Estimated by a model fitted to DFT

{"formula": "rutile GeO2", "case": "Li on Ge's site next to Sb on Ge's site", "xc": "ML-predicted HSE06", "remark": "shallow levels aren't counted", "+2/+1 thermodynamic level (from VBM) [eV]": 0.15}
{"formula": "α-Ge", "case": "1NN complex of Mg substituting for Ge with In at a site normally held by Ge", "xc": "ML-predicted HSE06", "remark": "shallow levels aren't counted", "(-2/-3) level measured from the valence band maximum [eV]": 0.68}